Values estimated by a neural network for real and hypothetical materials (not simulated directly):

| Formula | Method | Remark | Gravimetric density [g/cc] |
|---|---|---|---|
| a-Ga14Hf8Se78 | ML-r²SCAN+rVV10 | a learned potential made the glass | 4.91 |
| amorphous 42.1Ga2O3–23.1In2O3–34.7WO3 (mol%) | ML-r²SCAN+rVV10 | a learned potential made the glass | 6.00 |
| amorphous 42.6Ta2O5–31.3Al2O3–26.1SiO2 (mol%) | ML-r²SCAN+rVV10 | a learned potential made the glass | 5.55 |
| amorphous 72.1SnO2–9.3Al2O3–18.6WO3 (mol%) | ML-r²SCAN+rVV10 | a learned potential made the glass | 6.19 |
| amorphous Nb76Hf10Sr8Ti6 oxide | ML-r²SCAN+rVV10 | a learned potential made the glass | 4.72 |
| amorphous 62.5CaO–33.3SiO2–4.2P2O5 (mol%) | ML-r²SCAN+rVV10 | a learned potential made the glass | 2.92 |
| amorphous 32.5In2O3–47.7SnO2–19.9MgO (mol%) | ML-r²SCAN+rVV10 | a learned potential made the glass | 6.39 |
| amorphous 46ZrO2–36TiO2–10MgO–8HfO2 (mol%) | ML-r²SCAN+rVV10 | a learned potential made the glass | 5.15 |
| a-Sb34Te22Si44 | ML-r²SCAN+rVV10 | a learned potential made the glass | 4.72 |
| amorphous In72La10W10Bi8 oxide | ML-r²SCAN+rVV10 | a learned potential made the glass | 7.05 |
| amorphous Ta52Bi32La9Si7 oxide | ML-r²SCAN+rVV10 | a learned potential made the glass | 7.66 |
| amorphous Ta64Hf24H12 oxide | ML-r²SCAN+rVV10 | a learned potential made the glass | 7.79 |
| amorphous 90.1ZrO2–9.9La2O3 (mol%) | ML-r²SCAN+rVV10 | a learned potential made the glass | 5.66 |
| a-Si46Te25Ag29 | ML-r²SCAN+rVV10 | a learned potential made the glass | 5.55 |
| amorphous Zr89Ni11 | ML-r2SCAN meta-GGA | a learned potential made the glass | 6.71 |
| amorphous Ge72Zn17Ba11 oxide | ML-r²SCAN+rVV10 | a learned potential made the glass | 4.47 |
| Ca26Sr41W24Ni9 metallic glass | ML-r2SCAN meta-GGA | a learned potential made the glass | 4.32 |
| amorphous Mo79Mg21 oxynitride with 50% N | ML-r²SCAN+rVV10 | a learned potential made the glass | 5.42 |
| amorphous 54.2ZnO–32.8HfO2–13Al2O3 (mol%) | ML-r²SCAN+rVV10 | a learned potential made the glass | 6.45 |
| Co43Ni32B14Hf11 metallic glass | ML-r2SCAN meta-GGA | a learned potential made the glass | 9.80 |
| amorphous 77.2ZnO–16.9SnO2–5.8In2O3 (mol%) | ML-r²SCAN+rVV10 | a learned potential made the glass | 6.02 |
| a-Te34Ge66 | ML-r²SCAN+rVV10 | a learned potential made the glass | 5.45 |
| a-As49S51 | ML-r²SCAN+rVV10 | a learned potential made the glass | 3.35 |
| a-Si26Ge28Te19Se27 | ML-r²SCAN+rVV10 | a learned potential made the glass | 4.28 |
| amorphous 48ZnO–40SiO2–12SnO2 (mol%) | ML-r²SCAN+rVV10 | a learned potential made the glass | 4.22 |
| amorphous Ni62Fe24Cu14 | ML-r2SCAN meta-GGA | a learned potential made the glass | 8.66 |
| a-Ge45Te29Se26 | ML-r²SCAN+rVV10 | a learned potential made the glass | 5.13 |
| a-Sb62Se38 | ML-r²SCAN+rVV10 | a learned potential made the glass | 5.69 |
| a-Al0.8Te0.12Hf0.08O1.048N0.368 | ML-r²SCAN+rVV10 | a learned potential made the glass | 4.32 |
| a-Ti0.6Si0.4O0.706N0.863 | ML-r²SCAN+rVV10 | a learned potential made the glass | 3.61 |
| amorphous 51.5SnO2–19.8In2O3–18ZrO2–10.8GeO2 (mol%) | ML-r²SCAN+rVV10 | a learned potential made the glass | 6.32 |
| amorphous 33.1La2O3–59.2SiO2–7.7B2O3 (mol%) | ML-r²SCAN+rVV10 | a learned potential made the glass | 4.56 |